Estimated by a model fitted to DFT

film of tetragonal PtS (101) on rhombohedral CdCN2 (01-12)
functional: ML-predicted r2SCAN+rVV10
W_sep: 0.8 J/m2

film of MgCu2-type ZrW2 (111) on rhombohedral PtTe (0001)
functional: ML-predicted r2SCAN+rVV10
W_sep: 2.7 J/m2

film of L12 ScRh3 (110) on cubic K2O (111)
functional: ML-predicted r2SCAN+rVV10
remark: this method failed a lab check: work of separation
W_sep: 1.1 J/m2

Fm-3m Cu(111) on Pnma Pd3B(001)
functional: ML-predicted r2SCAN+rVV10
W_sep: 3.2 J/m2

film of hexagonal La10Si8O3 (10-10) on cubic Sc3InN (100)
functional: ML-predicted r2SCAN+rVV10
W_sep: 2.4 J/m2

film of hexagonal Ti (10-10) on matlockite-type BaHBr (001)
functional: ML-predicted r2SCAN+rVV10
remark: this method failed a lab check: work of separation
W_sep: 0.9 J/m2

film of tetragonal Y2BiO2 (001) on Pu2C3-type Y2C3 (100)
functional: ML-predicted r2SCAN+rVV10
W_sep: 2 J/m2

film of face-centered cubic Au (111) on orthorhombic NiSi (111)
functional: ML-predicted r2SCAN+rVV10
W_sep: 2.5 J/m2